A fitted model's guesses for materials that may not exist (not calculations)

We ran ML-r²SCAN on Y5Zn3 (P6_3/mcm, No. 193) and found that its interband ε2 (1.5 eV) is 22.

When Sc6NiPt3Au5 (P4_2mc, No. 105) is calculated with ML-r²SCAN, the interband ε2 (5 eV) is 10.

We ran ML-r²SCAN on ZrMn7FeSi11 (P6/mmm, No. 191) and found that its interband ε2 (1.25 eV) is 24.

We ran ML-r²SCAN+rVV10 and r²SCAN on CaAs2Se4 (P4_12_12, No. 92) and found that its largest shear d is 6 pC/N.

We ran ML-r²SCAN shifted to the HSE06 gap on Fe3TcBiRuPb4O18 (P6_3mc, No. 186) and found that its efficiency of an ideal solar cell 0.5 μm thick by direct absorption is 25 %.

We ran ML-r²SCAN on Pt3Au2 (R-3m) and found that its reflectance (450 nm) is 62 %.

We ran ML-r²SCAN shifted to the HSE06 gap on Cs2MoO2F4 (Ama2, No. 40) and found that its onset of direct absorption at 1 per μm is 5.4 eV.

When NaIO3 (R3, No. 146) is calculated with ML-r²SCAN, the electron mass (along c) is 1.1 m_e.

We ran ML-r²SCAN+rVV10 on K4SnS3 (P21/c) and found that its distance to the next valence band is 0.00 eV.

When BaBeNiH4 (P2_13, No. 198) is calculated with ML-r²SCAN shifted to the HSE06 gap, the refractive index at 589 nm is 2.9.

We ran ML-r²SCAN on Y3Mn2Sn7 (Cmmm) and found that its estimated band gap with spin-orbit coupling is 0.0 eV.

When Li3Ag2Al5S10 (Pna2_1, No. 33) is calculated with ML-r²SCAN, the magnetic moment is 0.00 μB per atom.